ML-r²SCAN+rVV10 predicts that GaAl2As3 (gallium aluminum arsenide) [Cmc21, No. 36] has a heat of formation of -0.5 eV/atom.
an ML model of a dielectric-dependent hybrid + SOC predicts that La0.5Bi0.5InO3/sodium antimonate, pseudomorphic on LaAl0.5Ga0.5O3(001) (remark: this method failed a lab check) has a conduction band discontinuity ΔEc (positive if higher in NaSbO3) of -2.0 eV.
ML-r²SCAN+rVV10 predicts that amorphous Ti40Hf39Co21 oxynitride with 50% N (remark: a learned potential made the glass) has a material density of 7.1 g/cm³.
ML-r²SCAN gives a (010)-oriented surface of LiY2CuAs4 (lithium yttrium copper arsenide) [P21/c, No. 14] a surface formation energy of 0.9 J/m^2.
ML-HSE06 gives amorphous Ta52Si25La23 oxide (remark: a learned potential made the glass) a predicted band gap Eg including band-tail states of 5.0 eV.
ML-r²SCAN predicts that K3AuO2 (potassium gold oxide) [P41212, No. 92] has a high-frequency dielectric constant ε∞ (r2SCAN) of 3.2.
ML-HSE06 gives Ba4Ga6O13 (barium gallium oxide) [I-43m, No. 217] a predicted bandgap of 4.2 eV.
ML-r²SCAN+rVV10 gives Ag2SiSe3(110) [Cmc21, No. 36] a surface formation energy of 0.4 J/m^2.
ML-r²SCAN predicts that BaTiF6 [R-3] (remark: without LO-TO splitting) has a highest optical phonon frequency at Γ of 623 1/cm.
ML-r²SCAN+U gives potassium β-ferrite (KFe11O17) a predicted bandgap of 1.8 eV.
ML-r²SCAN with hybrid band edges predicts that the a-Pr0.8Lu0.2O1.5/gallium nitride insulator-semiconductor interface (remark: a learned potential made the glass; this method failed a lab check; 4f levels left out) has a conduction band offset (Pr0.8Lu0.2O1.5 minus GaN) of 1.4 eV.
ML-r²SCAN gives Sr4Ca3Lu2Te3O18 [R-3, No. 148] an ε∞ of 3.8.
ML-r²SCAN+rVV10 predicts that Ni2Mn2Th5P9 (nickel manganese thorium phosphide) [I4/mmm, No. 139] has a heat of formation of -1.3 eV/atom.
ML-r²SCAN gives Ca-doped hcp-Co at 800 K a Gibbs free energy of grain boundary segregation of -1.3 eV.
ML-r²SCAN+rVV10 predicts that amorphous Ga0.64Ge0.36O1.68 (remark: a learned potential made the glass) has a material density of 4.8 g/cm³.
ML-r²SCAN predicts that intermetallic Sr2Ni4Ga3Sn(100) [P-4m2, No. 115] has an electron work function of 3.6 eV.
ML-r²SCAN predicts that Lu6Sc2Zn3O15 (lutetium scandium zinc oxide) [R3m, No. 160] has a hole effective mass mp* of 2.5 m0.
ML-r²SCAN+rVV10 with HSE06 band edges gives P21/m Zn3Mo2O9(001) on P-3m1 La2O3(0001), fit 3 a valence band discontinuity ΔEv (positive if higher in Zn3Mo2O9) of -0.5 eV.
ML-r²SCAN gives intermetallic Sr2Pd [Pnma, No. 62] an orientation-averaged linear expansion coefficient α(300 K) of 17 ×10⁻⁶ K⁻¹.
ML-r²SCAN+rVV10 gives amorphous Si0.68La0.32O1.84 (remark: a learned potential made the glass) a formation energy per atom (E_form) of -3.3 eV/atom.
ML-HSE06 predicts that Ac2O2Te(001) [I4/mmm, No. 139] (from the bulk band edges) has an ionisation energy of 6.3 eV.
ML-r²SCAN+rVV10 gives palladium diselenide monolayer supported on tantalum diselenide an energy per unit area to separate the interface into unrelaxed slabs of 0.3 J/m^2.
ML-r²SCAN on a learned potential's paths predicts that Y migration by the vacancy mechanism in Y2O3 [Ia-3] (charge: 3, path: the easiest) has an activation energy for migration of 2.5 eV.
ML-r²SCAN+rVV10 predicts that an osmium(0001)/molybdenum disilicide-type molybdenum disilicide (110) stack (remark: this method failed a lab check) has a work of separation W_sep of 5.1 J/m^2.